Predictions of a model fitted to DFT for possibly hypothetical materials (not calculations).

Calculations on Fr8Pb2Br3Cl9 [No. 167] with ML-r²SCAN+rVV10 yield an estimated band gap with SOC of 3.39 eV.
Calculations on Hf2SnS6 [No. 216] with ML-DFT-HSE06 yield an estimated band gap with SOC of 0.93 eV.
Calculations on MgTi6TeS9 [No. 119] with ML-DFT-r2SCAN yield an estimated band gap with SOC of 0.01 eV.
Calculations on Tm2Ag5Se6 [No. 135] with ML-r²SCAN+rVV10 (remark: 4f levels left out) yield an estimated band gap with SOC of 0.00 eV.